Rough figures, taken from calculations and perturbed at random

Task: estimate the approximate HSE result for the H_i-Ti_Hf associate in polar orthorhombic hafnium oxide (Pca21) (remark: some electrons of Ti_Hf–H_i(-6) may be the host's own; Ti_Hf–H_i(-6) may not be converged).
Answer: binding energy (positive if they attract) (Ti_Hf(-2) + H_i(-1) + 3 e⁻ → Ti_Hf–H_i(-6)) 0.27 eV